Rough figures, taken from calculations and perturbed at random

TiO2, diffusing Ta interstitials with charge +5, rutile
functional: approximate HSE06
remark: r2SCAN's barrier changed by -0.34 eV from the smaller supercell to the larger, so it may not be converged in the cell's size; In r2SCAN another form that isn't compact lies up to 0.2 eV below the one that the barrier counts from
activation energy for migration (within the (0 0 1) plane): 1.05 eV